At the ML-r²SCAN level, NaGaH4 (P42/nmc) (remark: without LO-TO splitting) shows a highest-frequency Γ mode without LO–TO splitting of 1930 cm^-1. At the ML-r²SCAN+rVV10 level, BiPdScSe3 (P2_1/m, #11) (remark: without LO-TO splitting) shows a highest-frequency Γ mode without LO–TO splitting of 250 cm^-1. According to ML-r²SCAN, AgMgPO4 (P-1, #2) (remark: without LO-TO splitting) has a highest-frequency Γ mode without LO–TO splitting of 1094 cm^-1. According to ML-r²SCAN, CV2O6 (Cc, #9) (remark: without LO-TO splitting) has a highest-frequency Γ mode without LO–TO splitting of 1646 cm^-1. According to ML-r²SCAN+rVV10, Si2Te3 (P-31m) (remark: without LO-TO splitting) has a highest-frequency Γ mode without LO–TO splitting of 483 cm^-1. According to ML-r²SCAN+rVV10, Ag2ZnSnS4 (I-42m) (remark: without LO-TO splitting) has a highest-frequency Γ mode without LO–TO splitting of 350 cm^-1. According to ML-r²SCAN+U, Gd2W4O15 (P4/nmm) (remark: without LO-TO splitting) has a highest-frequency Γ mode without LO–TO splitting of 1041 cm^-1. At the ML-r²SCAN level, Pd2F5 (C2/c, #15) (remark: without LO-TO splitting) shows a highest-frequency Γ mode without LO–TO splitting of 522 cm^-1. According to ML-r²SCAN, TaCu2 (Immm, #71) (remark: without LO-TO splitting) has a highest-frequency Γ mode without LO–TO splitting of 250 cm^-1. According to ML-HSE, La8CoLu7O24 (R-3, #148) (remark: without LO-TO splitting) has a highest-frequency Γ mode without LO–TO splitting of 659 cm^-1. According to ML-r²SCAN, CsAg2VSe3S (P1) (remark: without LO-TO splitting) has a highest-frequency Γ mode without LO–TO splitting of 431 cm^-1. At the ML-r²SCAN level, Ta3Ga2 (R-3m) (remark: without LO-TO splitting) shows a highest-frequency Γ mode without LO–TO splitting of 256 cm^-1.